InAsSb (Sb content 12.5%)/In₀.₂₅Al₀.₇₅As₀.₆₈₇₅Sb₀.₃₁₂₅ heterojunction, (110) orientation, at the in-plane lattice constant of GaSb
functional: ML-HSE06 with spin–orbit coupling
remark: this method failed a lab check
electron barrier from the first layer into the second: 0.8 eV

InAsP (P content 87.5%)/Al₀.₈₁₂₅Ga₀.₁₈₇₅As₀.₀₆₂₅Sb₀.₉₃₇₅ heterojunction, (001) orientation, at the in-plane lattice constant of GaSb
functional: ML-HSE06 with spin–orbit coupling
remark: this method failed a lab check
electron barrier from the first layer into the second: 1.0 eV

CaHf2Pt2 (space group I4/mmm)
functional: ML-DFT (r2SCAN)
bulk modulus: 116 GPa

Au1 Br12 Cs7 I3 Tl2 (space group No. 1)
functional: ML-r2SCAN and r2SCAN+rVV10
electronic permittivity: 4.0

AgI(110)/Ba₃As₁₄(010) heterostructure
functional: ML-r2SCAN+rVV10 with HSE06 band edges
valence offset (film less substrate): -0.3 eV

GaMnIn2 (space group P-3m1), (10-10) surface
functional: ML-DFT (r2SCAN)
work function: 4.1 eV

amorphous As₇In₂₉Te₆₄
functional: ML-DFT (r2SCAN)
remark: a learned potential made the glass
static dielectric constant: 24

NbS₂/ML GeS
functional: ML-r2SCAN+rVV10
unrelaxed work of separation: 0.4 J/m²

bcc Ta, dilute limit of Ga doping
functional: ML-DFT (r2SCAN)
heat of solution from its element: -0.4 eV

HgGa4Sb4O (space group R3m)
functional: ML-hybrid DFT (HSE06)
estimated band gap: 0.2 eV

Si1 W3 (space group No. 223), W/Si site exchange, charge: 0
functional: ML-DFT (r2SCAN)
energy to exchange two nearby atoms: 3.0 eV

2L-CrOBr
functional: ML-r2SCAN+rVV10
remark: this method failed a lab check
work of separation: 0.25 J/m²

(121) Cs5 S3 surface (space group No. 87)
functional: ML-DFT (r2SCAN)
ionization potential: 2.2 eV

Hf2Ga3 on Si(001)
functional: ML-r2SCAN with HSE06 band edges
remark: this method failed a lab check
electron barrier: 0.3 eV

film of WC on AlSb(001)
functional: ML-r2SCAN with HSE06 band edges
remark: this method failed a lab check
electron barrier: 0.9 eV

B1 Ra1 S3 (space group No. 14)
functional: ML-DFT (r2SCAN)
shear modulus: 12 GPa